Values estimated by a neural network (not simulated directly).

Q: What does ML-r2SCAN meta-GGA give for MoPdPt (space group Pmmn)?
A: The B is 270 GPa.

Q: What does ML-r²SCAN shifted to the HSE06 gap give for Rb2AlSi4O10F (space group C2)?
A: The refractive index n (λ = 589 nm) is 1.51.

Task: estimate the ML-r2SCAN meta-GGA result for Sc4TiS8 (space group #166).
Answer: elastic stiffness constant C11 120 GPa

Q: What does ML-r²SCAN+SOC give for LiSrN (space group #62)?
A: The spin splitting of the valence band is 0.00 meV.

Q: What does ML-r2SCAN meta-GGA give for Pb2Sb2Si2O9 (space group P21/c)?
A: The largest gap in the phonon spectrum is 154 1/cm.

Q: What does ML-r2SCAN meta-GGA give for Zn2AlCr3S8 (space group P21) (at 300 K)?
A: The thermal-conductivity-weighted median phonon group velocity is 3.37 km s⁻¹.

Task: estimate the ML-r2SCAN meta-GGA result for AgHg2AlS4 (space group #121).
Answer: electron effective mass along c 0.159 m₀

Task: estimate the ML-r²SCAN and r²SCAN+rVV10 result for Sn3As12Se8S16 (space group #2).
Answer: highest polar longitudinal optical phonon frequency 383 1/cm

Task: estimate the ML-r²SCAN+rVV10 result for a film of Rh (001) on Ti-terminated Ti2SC (0001) (211 MAX structure) (remark: this method failed a lab check).
Answer: min(W_sep, 2γ_metal) 5.8 J/m2

Q: What does ML-r2SCAN meta-GGA give for YPd6Ge4 (space group #187)?
A: The longitudinal speed of sound is 4.76 km s⁻¹.

Q: What does ML-r²SCAN with HSE06 band edges give for Au3In on GaN(0001) (remark: this method failed a lab check)?
A: The p-type barrier height is 2.23 eV.

Q: What does ML-r2SCAN meta-GGA give for Cu2PbP2O7 (space group P-1)?
A: The Frohlich coupling strength for holes is 10.1.